Values estimated by a neural network for known or invented materials:

Calculations on Zr3H4CoO5 [Pc] with ML-r²SCAN+U+rVV10 yield an energy of the next same-spin conduction band above the lowest conduction band of 0.0 eV. Calculations on RbSc<sub>2</sub>Cr<sub>3</sub>P<sub>2</sub>O<sub>13</sub> [P-1, triclinic] with ML-r²SCAN+U yield an energy of the next same-spin conduction band above the lowest conduction band of 0.2 eV. Calculations on Mn<sub>3</sub>Fe<sub>3</sub>Ge<sub>3</sub>As<sub>3</sub>O<sub>16</sub> [C2/m, monoclinic] with ML-r²SCAN+U yield an energy of the next same-spin conduction band above the lowest conduction band of 0.4 eV. Calculations on FrCs<sub>3</sub>Pu<sub>2</sub>Pb<sub>2</sub>Br<sub>16</sub> [P3, trigonal] with ML-r²SCAN+rVV10 yield an energy of the next same-spin conduction band above the lowest conduction band of 0.0 eV. Calculations on Li₂CuTaTe₄ [P4̄2m, #111] with ML-r2SCAN meta-GGA yield an energy of the next same-spin conduction band above the lowest conduction band of 0.1 eV. Calculations on PbAlMnO(PO<sub>4</sub>)<sub>2</sub> [Pnma, orthorhombic] with ML-r²SCAN+U yield an energy of the next same-spin conduction band above the lowest conduction band of 0.0 eV. With ML-r²SCAN+U, we obtain for Cu3Cr2O8 [P1] an energy of the next same-spin conduction band above the lowest conduction band of 0.1 eV. Calculations on SrCeAgSe<sub>2</sub>S [Cmcm, orthorhombic] with ML-r²SCAN+rVV10 yield an energy of the next same-spin conduction band above the lowest conduction band of 0.1 eV. Calculations on Ba2NbVO6 [I4/mmm] with ML-r²SCAN+U yield an energy of the next same-spin conduction band above the lowest conduction band of 0.7 eV. With ML-r²SCAN+rVV10, we obtain for V<sub>3</sub>SI<sub>3</sub>Br<sub>4</sub> [Cm, monoclinic] an energy of the next same-spin conduction band above the lowest conduction band of 0.0 eV. Calculations on CuZrWO6 [P-31c] with ML-r²SCAN+U yield an energy of the next same-spin conduction band above the lowest conduction band of 0.0 eV. Calculations on Rb2Fe2O3 [Cm] with ML-r²SCAN+U yield an energy of the next same-spin conduction band above the lowest conduction band of 0.7 eV. With ML-r²SCAN+U, we obtain for Mg<sub>2</sub>ZnMnS<sub>4</sub> [I-42m, tetragonal] an energy of the next same-spin conduction band above the lowest conduction band of 0.1 eV. With ML-r2SCAN meta-GGA, we obtain for Ba<sub>3</sub>Cu<sub>2</sub>Cl<sub>12</sub> [Pnnm, orthorhombic] an energy of the next same-spin conduction band above the lowest conduction band of 0.0 eV. Calculations on Pr2NiO4 [P42/ncm] with ML-r²SCAN+U yield an energy of the next same-spin conduction band above the lowest conduction band of 0.4 eV. Calculations on EuAsO<sub>2</sub>Br [Cm, monoclinic] with ML-r2SCAN meta-GGA yield an energy of the next same-spin conduction band above the lowest conduction band of 0.3 eV. With ML-r²SCAN+U+rVV10, we obtain for RbMoBr<sub>6</sub> [C2/c, monoclinic] an energy of the next same-spin conduction band above the lowest conduction band of 0.0 eV. With ML-r²SCAN+rVV10, we obtain for C<sub>5</sub>H<sub>4</sub>CuO<sub>4</sub> [P4<sub>1</sub>2<sub>1</sub>2, tetragonal] an energy of the next same-spin conduction band above the lowest conduction band of 0.0 eV. Calculations on Ag4Bi4MoO11 [Pnma] with ML-r2SCAN meta-GGA yield an energy of the next same-spin conduction band above the lowest conduction band of 0.0 eV. With ML-r²SCAN+U, we obtain for LaIrO<sub>4</sub> [P2<sub>1</sub>/c, monoclinic] an energy of the next same-spin conduction band above the lowest conduction band of 0.0 eV. Calculations on columbite-type NiNb<sub>2</sub>O<sub>6</sub> with ML-r²SCAN+U yield an energy of the next same-spin conduction band above the lowest conduction band of 0.0 eV. Calculations on Rb<sub>4</sub>RuIrO<sub>6</sub> [P3<sub>2</sub>, trigonal] with ML-r2SCAN meta-GGA yield an energy of the next same-spin conduction band above the lowest conduction band of 0.0 eV. Calculations on MnSi<sub>2</sub>O<sub>6</sub> [C2/c, monoclinic] with ML-r²SCAN+U yield an energy of the next same-spin conduction band above the lowest conduction band of 0.0 eV. Calculations on CuMgF<sub>4</sub> [P2<sub>1</sub>/c, monoclinic] with ML-r2SCAN meta-GGA yield an energy of the next same-spin conduction band above the lowest conduction band of 0.0 eV.